A fitted model's guesses for known or invented materials

Task: estimate the ML-r²SCAN result for La3In3Mo4C6N6 [Amm2, no. 38] (remark: without LO-TO splitting).
Answer: ω_max(Γ) 1441 cm^-1

Q: What does ML-r²SCAN+U give for La2SmMnAlSiO9 [P-1, no. 2] (remark: without LO-TO splitting)?
A: The ω_max(Γ) is 901 cm^-1.

Q: What does ML-r²SCAN+U give for BaVSi2O7 [Cmcm] (remark: without LO-TO splitting)?
A: The ω_max(Γ) is 1176 cm^-1.

Task: estimate the ML-PBE0 result for SrHfF6 [R-3, no. 148] (remark: without LO-TO splitting).
Answer: ω_max(Γ) 611 cm^-1

Q: What does ML-r²SCAN+rVV10 give for Tl2CaBr4 [Pbam] (remark: without LO-TO splitting)?
A: The ω_max(Γ) is 203 cm^-1.

Q: What does ML-r²SCAN give for In3Ag4BS8 [P-1, no. 2] (remark: without LO-TO splitting)?
A: The ω_max(Γ) is 703 cm^-1.

Task: estimate the ML-r²SCANh result for LaHfSbO6 [Pna21] (remark: without LO-TO splitting).
Answer: ω_max(Γ) 783 cm^-1

Q: What does ML-r²SCAN give for Li6CuB4O10 [P-1] (remark: without LO-TO splitting)?
A: The ω_max(Γ) is 1468 cm^-1.

Q: What does ML-r²SCAN give for U3TiSb5 [P63/mcm, no. 193] (remark: without LO-TO splitting)?
A: The ω_max(Γ) is 211 cm^-1.

Task: estimate the ML-r²SCAN result for calcium metatantalate [Pnma, no. 62] (remark: without LO-TO splitting).
Answer: ω_max(Γ) 914 cm^-1

Task: estimate the ML-r²SCAN result for Sc2Al [P63/mmc, no. 194] (remark: without LO-TO splitting).
Answer: ω_max(Γ) 300 cm^-1

Task: estimate the ML-r²SCAN+rVV10 result for SrGaAsS4 [I-4] (remark: without LO-TO splitting).
Answer: ω_max(Γ) 386 cm^-1